Output of a DFT surrogate for known or invented materials

formula, symmetry, functional, shear modulus μ [GPa]
In3CaGe4, No. 229, ML-DFT (r2SCAN), 10.8